Q: What does an ML model of a learned potential give for 51.6SiO<sub>2</sub>·38.5SrO·9.9Sc<sub>2</sub>O<sub>3</sub> glass?
A: The density ρ is 3.43 g/cm3.

Q: What does ML-r²SCAN+rVV10 give for C<sub>12</sub>H<sub>8</sub>Ag<sub>2</sub>MnN<sub>8</sub> (310) in C2/c, #15 (from the bulk band edges)?
A: The ionisation energy is 5.17 eV.

Q: What does ML-r²SCAN+rVV10 give for In<sub>7</sub>Ge<sub>45</sub>Se<sub>48</sub> glass (remark: a learned potential made the glass)?
A: The formation energy per atom is -0.16 eV/atom.

Q: What does ML-r²SCAN+rVV10 give for Ce<sub>2</sub>ThBi<sub>3</sub>Se<sub>4</sub>S<sub>2</sub>N<sub>3</sub> in P-1, #2?
A: The directionally averaged lattice thermal conductivity κ<sub>l</sub> at 300 K for a monoisotopic composition (Peierls–Boltzmann equation, r2SCAN) is 2.04 W/m·K.